Surrogate-model predictions

compound  theory  remark  work of separation [J/m²]
CdBr2(0001) [P63mc] [4H polytype]/CuInSe2(101) [I-42d] stack  ML-estimated r²SCAN+rVV10  -  0.17
MgAu(111) [Pm-3m]/CdAs2(100) [I4122] stack  ML-estimated r²SCAN+rVV10  this method failed a lab check: work of separation  1.36
BaTe(100) [Fm-3m]/Bi2OS2(001) [P4/nmm] stack  ML-estimated r²SCAN+rVV10  -  0.37
HoHg(110) [Pm-3m]/TiB(001) [Pnma] stack  ML-estimated r²SCAN+rVV10  -  2.98
V3Si(110) [Pm-3n]/CuI(110) [F-43m] stack  ML-estimated r²SCAN+rVV10  this method failed a lab check: work of separation  2.18
Fe(110) [Im-3m]/ZrSi2(001) [Cmcm] stack  ML-estimated r²SCAN+rVV10  -  3.77
MgB-terminated MgB2(10−14) covered by CuZn(110)  ML-estimated r²SCAN+rVV10  this method has passed no lab check, and failed one on pairs that react  2.25
SrZnF4(101) [I41/a]/TaBO4(100) [I41/amd] stack  ML-estimated r²SCAN+rVV10  -  1.48
ZrSe3(101) [P21/m]/Cu3VSe4(100) [P-43m] stack  ML-estimated r²SCAN+rVV10  -  0.58
Mo2C(111) [Pbcn]/TiC(100) [Fm-3m] stack  ML-estimated r²SCAN+rVV10  -  3.68
NiAl(110) [Pm-3m]/SrPd5(10-10) [P6/mmm] stack  ML-estimated r²SCAN+rVV10  -  3.56
Fm-3m NaCl(100) on Pmc21 AlInN2(110) [wurtzite (10-10)]  ML-estimated r²SCAN+rVV10  -  0.63
P-62m TaN(11-20) on Pm-3m YPd3(100)  ML-estimated r²SCAN+rVV10  -  3.02
YSi(010) covered by Ni(001)  ML-estimated r²SCAN+rVV10  this method has passed no lab check, and failed one on pairs that react  3.19
Ni3Sn4(20-1) [C2/m]/Al4C3(0001) [R-3m] stack  ML-estimated r²SCAN+rVV10  this method failed a lab check: work of separation  1.28
Rh(100) [Fm-3m]/NbGa3(112) [I4/mmm] stack  ML-estimated r²SCAN+rVV10  -  4.84
F-43m YNiBi(110) on Pnnm RuSb2(110)  ML-estimated r²SCAN+rVV10  -  1.7
LuMg(100) [Pm-3m]/CaCN2(01-12) [R-3m] stack  ML-estimated r²SCAN+rVV10  this method failed a lab check: work of separation  1.17
Ta2O5(111) covered by Be(0001)  ML-estimated r²SCAN+rVV10  this method failed a lab check: a work of adhesion's change between two substrates  0.73
Nb3Si2(110) [P4/mbm]/CuInS2(110) [I-42d] stack  ML-estimated r²SCAN+rVV10  this method failed a lab check: work of separation  2.7
Cmcm CaAg(111) on Pm-3m LaZn(111)  ML-estimated r²SCAN+rVV10  -  1.55
CoGa(110) [Pm-3m]/CaSe(100) [Fm-3m] stack  ML-estimated r²SCAN+rVV10  this method failed a lab check: work of separation  0.76
PtGe(001) [Pnma]/Cr(110) [Im-3m] stack  ML-estimated r²SCAN+rVV10  -  3.23
TiAl(101) [P4/mmm]/BaSnF6(11-20) [R-3] stack  ML-estimated r²SCAN+rVV10  this method failed a lab check: work of separation  1.12
Cr5B3(101) [I4/mcm]/Nb2C(100) [Pnma] stack  ML-estimated r²SCAN+rVV10  -  5.29
Fm-3m Rb2TeCl6(110) on I-42d CuAlS2(110)  ML-estimated r²SCAN+rVV10  -  0.44
Sr3SnO(100) [Pm-3m]/Cu(111) [Fm-3m] stack  ML-estimated r²SCAN+rVV10  -  1.72
TiW(110) [Fd-3m] [bcc (110)]/YNi2(111) [Fd-3m] stack  ML-estimated r²SCAN+rVV10  -  3.38
Co(110) [Fm-3m]/Nb3S4(11-20) [P63/m] stack  ML-estimated r²SCAN+rVV10  -  1.91
VN(100) [Fm-3m]/WC(10-11) [P-6m2] stack  ML-estimated r²SCAN+rVV10  -  3.55
R-3m SrNiF6(11-20) on C2/c Nb2O5(100)  ML-estimated r²SCAN+rVV10  -  0.49
TaRu(111) [P4/mmm]/ZnGeP2(110) [I-42d] stack  ML-estimated r²SCAN+rVV10  this method failed a lab check: work of separation  3.12